Surrogate-model predictions

We ran estimated HSE06 on the nearest-neighbour pair of substitutional Si on the O site and the N interstitial in monoclinic ZrO2 (remark: shallow levels aren't counted) and found that its +7/+5 level relative to the VBM is 1.08 eV. We ran surrogate HSE06 on a strontium atom occupying a hafnium site beside a phosphorus atom occupying an oxygen site in monoclinic HfO2 (remark: shallow levels aren't counted) and found that its location of ε(+3/+1) above the valence band edge is 2.49 eV.